ML estimates for materials that may not exist (not first-principles results).

## Zn6Si5O14(SO4) (space group P1)
ML-r²SCAN+U results
estimated band gap: 3.76 eV

## LaSc15Ga14Cu2 (space group P-1)
ML-DFT (r2SCAN) results
shear modulus: 47.6 GPa

## a-Te-Ge-S-Si (14 at.% Ge, 12 at.% S and 9 at.% Si, balance Te)
ML-r²SCAN+D3 results
remark: a learned potential made the glass
formation energy: -0.04 eV/atom

## Cs6Cd6Br11 (space group P1)
ML-r²SCAN+rVV10 results
formation energy: -1.36 eV/atom